ML-r2SCAN gives a (210)-oriented surface of Tm-Zn compound Tm<sub>2</sub>Zn (Pnma, #62) a work function Φ of 3.6 eV.